# Machine-learning estimates for known or invented materials (not calculations)

Calculations on YInGeTeSe7 (#12) with ML-r2SCAN+rVV10 and r2SCAN yield an elastic tensor component C13 of 17 GPa.